Output of a DFT surrogate for possibly hypothetical materials:

Compound & Method & Remark & Work of adhesion [J/m2] \\
\hline
double-layer NaVCl6 & ML-r²SCAN+rVV10 & this method failed a lab check & 0.24 \\